Estimated by a model fitted to DFT

palladium monogermanide (101) [Pnma] on TaNi2 (112) [I4/mmm]
functional: ML-predicted r²SCAN+rVV10
separation work: 3.45 J m-2

Sc(0001) on C(001) (diamond structure)
functional: ML-predicted r²SCAN+rVV10
remark: this method failed its lab check
ideal work of separation (W_sep): 4.77 J m-2

Fm-3m LaSe(100) on Pnma Cr3C2(101)
functional: ML-predicted r²SCAN+rVV10
separation work: 2.49 J m-2

thorium mononitride (100) [Fm-3m] on pentatitanium trisilicide (10-10) [P63/mcm]
functional: ML-predicted r²SCAN+rVV10
separation work: 2.97 J m-2

cobalt (0001) [P63/mmc] on Sr3Sn2O7 (100) [Cmcm]
functional: ML-predicted r²SCAN+rVV10
remark: this method failed a lab check: work of separation
separation work: 0.74 J m-2

YZn (100) [Pm-3m] on hafnium ditelluride (0001) [P-3m1]
functional: ML-predicted r²SCAN+rVV10
separation work: 1.68 J m-2

titanium trialuminide (001) [I4/mmm] on arsenic telluride (001) [C2/m]
functional: ML-predicted r²SCAN+rVV10
remark: this method failed a lab check: work of separation
separation work: 2.19 J m-2

zirconium monosilicide (010) [Cmcm] on Sc4C3 (100) [I-43d]
functional: ML-predicted r²SCAN+rVV10
remark: this method failed a lab check: work of separation
separation work: 2.16 J m-2

zinc (0001) [P63/mmc] on YMg (111) [Pm-3m]
functional: ML-predicted r²SCAN+rVV10
separation work: 2.06 J m-2

Co2Al9 (101) [P21/c] on actinium dihydride (111) [Fm-3m]
functional: ML-predicted r²SCAN+rVV10
separation work: 1.67 J m-2

Fm-3m Ag(111) on I-42d CuAlS2(110)
functional: ML-predicted r²SCAN+rVV10
remark: this method failed a lab check: work of separation
separation work: 0.87 J m-2

barium titanate (100) [Amm2] on NaInSe2 (10-14) [R-3m]
functional: ML-predicted r²SCAN+rVV10
separation work: 1.09 J m-2

P-3m1 Sc2C(0001) on F-43m BAs(111)A
functional: ML-predicted r²SCAN+rVV10
remark: this method failed a lab check: work of separation
separation work: 4.1 J m-2

Ag2BaGeS4 (001) [I-42m] on tin dioxide (100) [P42/mnm]
functional: ML-predicted r²SCAN+rVV10
separation work: 0.63 J m-2

Ru2B3 (10-11) [P63/mmc] on nickel germanide (001) [Pnma]
functional: ML-predicted r²SCAN+rVV10
separation work: 3.01 J m-2

tantalum nitride (10-10) [P-62m] on calcium cyanamide (01-12) [R-3m]
functional: ML-predicted r²SCAN+rVV10
remark: this method failed a lab check: work of separation
separation work: 1.99 J m-2